Learned estimates of DFT results for real and hypothetical materials:

Q: What does ML-r²SCAN with HSE06 band edges give for Y2In deposited on silicon(100), with interfacial H (remark: this method failed a lab check)?
A: The Schottky barrier to the conduction band is 0.10 eV.

Task: estimate the ML-r²SCAN result for Ag3Si4(015) (Immm, orthorhombic).
Answer: work function φ 4.57 eV